compound & symmetry & functional & estimated band gap [eV] \\
\hline
monoclinic Ir7Ni4V3O16 & P2/m, monoclinic & ML-HSE06 hybrid DFT & 0.00 \\
C8H22I6Mg2Ge2 & C2/c & ML-HSE06 hybrid DFT & 3.87 \\
monoclinic Rb5Ce2Gd3Mn5S15 & C2/c, monoclinic & ML-GW (G0W0@HSE06) & 2.73 \\
HgCaNiWO6 & F-43m & ML-HSE06 hybrid DFT & 3.16 \\